Estimates for ideal, clean interfaces

* Al-terminated V2AlC(0001) (211 MAX type)–La(001) interface: ML-r2SCAN+rVV10 (remark: this method has passed no lab check, and failed one on pairs that react) work of separation 2.24 J/m²
* NbB(010)/ScAl3(110): ML-r2SCAN+rVV10 work of separation 3.61 J/m²
* InSe(0001) (P-6m2)/CaZn2P2(0001): ML-r2SCAN+rVV10 work of separation 0.44 J/m²
* AgScSe2(0001)/InGaZnO4(11-20): ML-r2SCAN+rVV10 work of separation 0.96 J/m²
* hexagonal MoS2(0001)/Cu3TaSe4(110): ML-r2SCAN+rVV10 work of separation 0.37 J/m²
* V3Sb(110)/TiSi2(010) (Fddd): ML-r2SCAN+rVV10 work of separation 5.13 J/m²
* KH(100)/CdBr2(0001) [4H polytype]: ML-r2SCAN+rVV10 work of separation 0.18 J/m²
* YNi2(111)/GeSb2Te4(0001): ML-r2SCAN+rVV10 (remark: this method failed a lab check: work of separation) work of separation 1.96 J/m²
* FeSi(100)/Ba2PbO4(001): ML-r2SCAN+rVV10 work of separation 2.34 J/m²
* Al(111)/hexagonal YSi2(10-11): ML-r2SCAN+rVV10 work of separation 1.48 J/m²
* LuMg(110)/body-centered cubic W(100): ML-r2SCAN+rVV10 work of separation 4.23 J/m²
* F-43m TiPtGe(110) on F-43m GaAs(110): ML-r2SCAN+rVV10 work of separation 2.45 J/m²